Compound  Symmetry  Case  Method  Remark  Result
hexagonal Zr₂SiAs  P6₃/mmc, No. 194  -  ML-r2SCAN+rVV10  -  formation energy -1.09 eV/atom
molybdenum(110) contact to hafnium disulfide monolayer  -  -  ML-r2SCAN+rVV10 with HSE06 band edges  this method failed a lab check  electron barrier 0.41 eV
orthorhombic ThMnTe₃  Cmcm, No. 63  (100) face  ML-DFT (r2SCAN)  -  ionization energy 5.20 eV
GaSb₀.₅As₀.₅/GaSb₀.₀₆₂₅As₀.₉₃₇₅ heterostructure, strained to GaAs (001)  -  -  ML-HSE06 + spin-orbit coupling  this method failed a lab check  electron barrier from the first layer into the second -0.25 eV
Si₀.₅Y₀.₂₂B₀.₂In₀.₀₈O₁.₅N₀.₁₆₇ glass  -  -  ML-r2SCAN+rVV10  a learned potential made the glass  formation energy -2.80 eV/atom
orthorhombic PdTi₂N  Cmcm, No. 63  (011) face  ML-DFT (r2SCAN)  -  work function 3.83 eV
monoclinic ScSi₃N₅  P2₁/m, No. 11  -  ML-DFT (r2SCAN)  -  electronic permittivity by r2SCAN 4.87
tetragonal ZnSn₂SiTe₄  I4̄, No. 82  Zn on the Si site  ML-r2SCAN+rVV10 with HSE06 band edges  further charges may be stable  transition level above valence band (0/-1) 0.08 eV
(WO₃)₀.₇₂₈(Al₂O₃)₀.₂₃₅(GeO₂)₀.₀₃₇ glass  -  -  ML-r2SCAN+rVV10  a learned potential made the glass  formation energy -2.49 eV/atom
magnesium fluoride (101) covered by aluminum(001)  -  -  ML-r2SCAN+rVV10 with HSE06 band edges  -  electron barrier 2.68 eV
Sr2GeS4  Pnma  (101) surface  ML-r2SCAN+rVV10  -  surface energy 0.62 J/m2
amorphous Si66La34 oxynitride with 69% N  -  -  ML-r2SCAN with HSE06's shift  a learned potential made the glass; this method failed a lab check  predicted Tauc gap 3.97 eV
B2CuGa  P4/mmm  neutral Ga vacancy, Ga-rich  ML-r2SCAN+rVV10  -  formation energy 0.04 eV
tetragonal SnCa₄Te₅  I4/m, No. 87  -  ML-r2SCAN+rVV10  -  bulk modulus 42.2 GPa
Sr4Se3  R-3m  (10-14) surface  ML-DFT (r2SCAN)  -  work function 2.25 eV
triclinic In₂O₅V  P1̄, No. 2  -  ML-DFT (r2SCAN)  -  mean electron effective mass 3.2 m_e
Y in Ti at 400 K  -  -  ML-DFT (r2SCAN)  -  free energy of segregation to grain boundaries -0.29 eV
monoclinic Fe₂SrBaSe₄O₁₆  P2₁, No. 4  -  ML-r2SCAN+U and HSE06  -  static dielectric constant 9.1
BaNi2(PO4)2  R-3  -  ML-PBEsol+U  -  static dielectric constant 9.6
rhombohedral Y₂F  R3̄m, No. 166  (0001) face  ML-RPBE  -  adsorption energy of N by RPBE -2.45 eV
tricalcium tungstate (101̄) (P2₁/c)/zirconium diselenide (0001) (P3̄m1)  -  -  ML-r2SCAN+rVV10 with HSE06 band edges  -  valence offset (film less substrate) -2.09 eV
Cu3PtAu2S6  Imm2  (100) surface  ML-RPBE  -  adsorption energy of O by RPBE 1.54 eV
tetragonal MoZnTeO₆  P4̄2₁m, No. 113  (001) face  ML-r2SCAN+rVV10  -  surface energy 0.37 J/m2
triclinic RaHfP₂O₈  P1̄, No. 2  O interstitial  ML-r2SCAN with HSE06 band edges  further charges may be stable  transition level above valence band (+1/0) 1.64 eV
GaW/amorphous hafnium silicate stack, interfacial oxygen 2 nm⁻²  -  -  ML-DFT (r2SCAN)  a learned potential made the glass  unrelaxed work of separation 0.89 J/m²
vanadium aluminum carbide (0001) (P6₃/mmc) grown on AlInAs₂(001) (P4̄m2) [zincblende (100)]  -  -  ML-r2SCAN+rVV10  this method failed a lab check  work of separation 2.64 J/m²
triclinic Ni₅Se₄O₁₂Cl₂  P1̄, No. 2  -  ML-r2SCAN+U  without LO-TO splitting  highest zone-center phonon frequency 861 cm-1
amorphous SiO2/HfO2 with an oxide layer of 75% Zr and 25% Sr  -  -  ML-DFT (r2SCAN)  a learned potential made the glass; this method failed a lab check; the HfO2 is largely crystalline  threshold shift -0.417 V
V3Zn3CoPd  P-62m  -  ML-DFT (r2SCAN)  -  shear modulus 60 GPa
KSb₀.₂₅Nb₀.₇₅O₃/Pb₀.₅Ba₀.₅TiO₃ heterostructure, strained to AgTaO₃ (001)  -  -  an ML model of a dielectric-dependent hybrid + spin-orbit coupling  this method failed a lab check  hole barrier from the first layer into the second -1.23 eV
palladium ditelluride on indium arsenide (100)  -  -  ML-r2SCAN with HSE06 band edges  this method failed a lab check  electron barrier -0.32 eV
triclinic AuNiF₆  P1̄, No. 2  -  ML-DFT (r2SCAN)  -  hole mass 4.2 m_e